A machine-learned model estimated all of the following values to approximate the stated functional; they are not calculations or measurements. Some random noise has been added.

With the estimated HSE06 functional, the neutral-pair binding energy (positive when the pair is more stable than its separate neutral parts) for one B atom in an interstitial position as a nearest neighbour of the Sc-on-In substitution in In2O3 (Ia-3) works out to about 0.5 eV.
For a system consisting of S substituting for O adjacent to substitutional Si on the Y site in Y2O3 (Ia-3), the estimated HSE06 pair binding energy (energy of the isolated neutral defects minus that of the neutral pair) is 0.9 eV.
Our estimated HSE06 estimate of the binding energy (energy released when two neutral defects form a neutral pair) for a defect pair in CaF2 with a single Pt atom replacing Ca next to one Sc atom in place of a host Ca atom is about 1.7 eV.
At the estimated HSE06 level, the association energy (energy released on pairing, with all species neutral) for Ag occupying one In site and substitutional Br on the As site in adjacent positions in the In0.5Ga0.5As, with In and Ga in alternate (001) planes (the real alloy is mostly random) lattice is about 1.8 eV.
Result for the 1NN complex of the H_O substitutional defect with interstitial B in θ-Al2O3 (remark: all defects neutral), estimated HSE06 level, pairwise binding energy: 1.4 eV.
Applied to substitutional Br on the O site immediately neighbouring interstitial Ru in rutile GeO2, estimated HSE06 gives the pair dissociation energy (energy needed to split the neutral pair into isolated neutral defects) as -0.45 eV.
Estimated HSE06 predicts the defect-defect binding energy for the first-neighbour pair formed by a single O atom replacing N and the Zr-on-B substitution in cubic BN (remark: all defects neutral) to be 1.6 eV.
This section concerns Se occupying one O site in the first coordination shell of a single Ru interstitial in BeO, whose pairing energy (isolated neutral defects minus neutral pair, positive if bound) in estimated HSE06 is 0.2 eV.
